Machine-learning estimates, not calculations

We ran ML-estimated hybrid DFT (HSE06) on Al incorporated on the La sublattice adjacent to Mo incorporated on the La sublattice in hexagonal La2O3 (No. 164) and found that its binding energy Eb for (Al_La-Mo_La)′′′′ formed from Al_La′ + Mo_La′′′ (energy cost of separating the pair) is 0.16 eV.
When B incorporated on the Ge sublattice adjacent to S incorporated on the Ge sublattice in zinc-blende Si0.5Ge0.5 (ordered mixed crystal) is calculated with ML-predicted hybrid DFT (HSE06), the binding energy Eb for (B_Ge-S_Ge)^{×} formed from B_Ge′ + S_Ge^{•} (energy cost of separating the pair) is 0.28 eV.
We ran ML-estimated hybrid DFT (HSE06) on Cd incorporated on the Ga sublattice adjacent to the Fe interstitial in β-Ga2O3 and found that its binding energy Eb for neutral defects (energy cost of separating the pair) is 3.46 eV.
We ran ML-predicted hybrid DFT (HSE06) on Br incorporated on the O sublattice adjacent to Nb incorporated on the Hf sublattice in monoclinic HfO2 (No. 14) and found that its binding energy Eb for (Br_O-Nb_Hf)^{×} formed from Br_O^{•} + Nb_Hf′ (energy cost of separating the pair) is 0.8 eV.
We ran ML-hybrid DFT (HSE06) on As on N's site next to Ti on Ga's site in wurtzite GaN (P63mc) and found that its binding energy Eb for neutral defects (energy cost of separating the pair) is 0.29 eV.
When a substitutional Pt impurity adjacent to the Cu interstitial in Si-I is calculated with surrogate hybrid DFT (HSE06), the binding energy Eb for (Pt_Si-Cu_i)′ formed from Pt_Si′ + Cu_i^{×} (energy cost of separating the pair) is 1.05 eV.
We ran estimated hybrid DFT (HSE06) on C incorporated on the As sublattice adjacent to Ge incorporated on the Ga sublattice in CuAu-I ordered In0.5Ga0.5As (No. 115) (ordered mixed crystal) and found that its binding energy Eb for (C_As-Ge_Ga)^{×} formed from C_As′ + Ge_Ga^{•} (energy cost of separating the pair) is 0.37 eV.
We ran ML-hybrid DFT (HSE06) on P incorporated on the Si sublattice adjacent to S incorporated on the Si sublattice in 4H-SiC and found that its binding energy Eb for (P_Si-S_Si)^{•••} formed from P_Si^{•} + S_Si^{••} (energy cost of separating the pair) is -1 eV.
When Li incorporated on the Al sublattice adjacent to Zn incorporated on the Al sublattice in cubic AlAs is calculated with surrogate hybrid DFT (HSE06), the binding energy Eb for (Li_Al-Zn_Al)′′′ formed from Li_Al′′ + Zn_Al′ (energy cost of separating the pair) is -0.75 eV.
We ran ML-hybrid DFT (HSE06) on Cl incorporated on the P sublattice adjacent to N incorporated on the P sublattice in 3C-GaP and found that its binding energy Eb for neutral defects (energy cost of separating the pair) is 0.36 eV.
When B on Zn's site next to Cl on Se's site in zinc-blende ZnSe (F-43m) is calculated with ML-hybrid DFT (HSE06), the binding energy Eb for (B_Zn-Cl_Se)^{••} formed from B_Zn^{•} + Cl_Se^{•} (energy cost of separating the pair) is -0.32 eV.
When Mg incorporated on the In sublattice adjacent to the Ni interstitial in zinc-blende InP is calculated with surrogate hybrid DFT (HSE06), the binding energy Eb for (Mg_In-Ni_i)^{×} formed from Mg_In′ + Ni_i^{•} (energy cost of separating the pair) is 0.56 eV.
We ran ML-hybrid DFT (HSE06) on P incorporated on the Si sublattice adjacent to Sc incorporated on the Si sublattice in quartz (SiO2) (No. 154) and found that its binding energy Eb for EF at midgap (energy cost of separating the pair) is 1.51 eV.
We ran ML-hybrid DFT (HSE06) on C incorporated on the O sublattice adjacent to Fe incorporated on the Al sublattice in α-Al2O3 (No. 167) and found that its binding energy Eb for (C_O-Fe_Al)^{•••••} formed from C_O^{••••} + Fe_Al^{•} (energy cost of separating the pair) is 1.41 eV.
We ran surrogate hybrid DFT (HSE06) on a substitutional B impurity adjacent to the Cr interstitial in diamond (C) and found that its binding energy Eb for (B_C-Cr_i)^{•} formed from B_C′ + Cr_i^{••} (energy cost of separating the pair) is 2.95 eV.
When Sb incorporated on the Ga sublattice adjacent to the F interstitial in InGaZnO4 (No. 10) (ordered mixed crystal) is calculated with ML-predicted hybrid DFT (HSE06), the binding energy Eb for neutral defects (energy cost of separating the pair) is 3.06 eV.
When O incorporated on the N sublattice adjacent to the Mn interstitial in 2H-AlN is calculated with ML-estimated hybrid DFT (HSE06), the binding energy Eb for neutral defects (energy cost of separating the pair) is 1.22 eV.
When B on Hf's site next to Ga on Zr's site in HfZrO4 (Pc) (an ordered alloy) is calculated with surrogate hybrid DFT (HSE06), the binding energy Eb for (B_Hf-Ga_Zr)′′ formed from B_Hf′ + Ga_Zr′ (energy cost of separating the pair) is 0.29 eV.
When a vacancy of O next to interstitial Be in rutile GeO2 (P42/mnm) is calculated with ML-estimated hybrid DFT (HSE06), the binding energy Eb for EF at the VBM (energy cost of separating the pair) is -1.2 eV.
We ran ML-estimated hybrid DFT (HSE06) on B incorporated on the Zn sublattice adjacent to Sr incorporated on the Zn sublattice in zincite (ZnO) and found that its binding energy Eb for (B_Zn-Sr_Zn)^{•} formed from B_Zn^{•} + Sr_Zn^{×} (energy cost of separating the pair) is 0.42 eV.
When N incorporated on the O sublattice adjacent to Si incorporated on the O sublattice in baddeleyite (ZrO2) is calculated with ML-estimated hybrid DFT (HSE06), the binding energy Eb for (N_O-Si_O)′′′ formed from N_O′ + Si_O′′ (energy cost of separating the pair) is -0.28 eV.
We ran ML-estimated hybrid DFT (HSE06) on Nb incorporated on the B sublattice adjacent to the Cu interstitial in c-BN and found that its binding energy Eb for EF at midgap (energy cost of separating the pair) is 0.52 eV.
When C incorporated on the O sublattice adjacent to Cl incorporated on the O sublattice in MgO (No. 225) is calculated with surrogate hybrid DFT (HSE06), the binding energy Eb for neutral defects (energy cost of separating the pair) is 3.76 eV.
We ran ML-estimated hybrid DFT (HSE06) on the Be interstitial adjacent to the N interstitial in 2H-WSe2 and found that its binding energy Eb for (Be_i-N_i)^{•} formed from Be_i^{•} + N_i^{×} (energy cost of separating the pair) is 1.84 eV.